compound; space group; system; method; remark; result
AgAsS2; C2; -; ML-r²SCAN; -; average lattice thermal conductivity κL at 300 K without isotope scattering (Boltzmann transport equation, r2SCAN) 0.67 W/(m K)
Zr3Ni3Ge4Pt6Rh7; #71; -; ML-r²SCAN; -; plasma energy 2.43 eV
Sc3Cu5 (001) surface; #123; -; ML-r²SCAN; -; surface energy γ 1.76 J/m^2
STO; #160; vacancy-mediated O self-diffusion, ion charge: -2, path: the easiest; ML-r²SCAN on a learned potential's paths; -; Em 0.47 eV
amorphous Si0.76Sc0.13Sr0.11O1.373N0.301; -; -; ML-r²SCAN; a learned potential made the glass; predicted electronic gap counting tail states 3.55 eV
lanthanum borate; #63; -; ML-r²SCAN; -; electron effective mass 4.8 m_0
Zn8TeSe2S5; #82; -; ML-r²SCAN; -; clamped-ion permittivity ε∞ computed with the r2SCAN functional 6.01
Hf2ON2; #139; F-on-O substitution; ML-HSE06; further charges may be stable; E(1+/0) - E_VBM 3.03 eV
CoY(PO4)2; R-3; -; ML-r²SCAN; -; electron effective mass 10.4 m_0
Ba2B12H12 (101) surface; #131; -; ML-r²SCAN; -; r2SCAN-calculated hydrogen adsorption energy ΔE_H 1.01 eV
amorphous Si0.69Al0.31O0.503N0.895; -; -; ML-r²SCAN+rVV10; a learned potential made the glass; material density 2.96 g/cm^3
ErGa3 contact to gallium nitride (000-1); -; -; ML-r²SCAN with HSE06 band edges; "this method failed a lab check; 4f levels left out"; Ec − EF at the interface 0.87 eV
GaAs0.375P0.25Sb0.375/Al0.8125Ga0.1875As0.4375Sb0.5625 heterojunction on a (001) In0.25Ga0.75As substrate; -; -; ML-HSE06+SOC; this method failed a lab check; valence band lineup (GaAs0.375P0.25Sb0.375 measured from Al0.8125Ga0.1875As0.4375Sb0.5625) 0.08 eV
osmium(0001) on a strontium hafnate (001) substrate; -; -; ML-r²SCAN+rVV10; this method failed a lab check; work of separation 1.65 J/m^2
AuGeBi; #5; -; ML-r²SCAN+rVV10; -; predicted band gap Eg 0.00 eV
tetragonal AlGaAs2(100) [zincblende (110)]/anosovite-type tantalum(V) nitride (001) heterostructure; -; -; ML-r²SCAN+rVV10 with HSE06 band edges; -; valence band lineup (AlGaAs2 measured from Ta3N5) 1.39 eV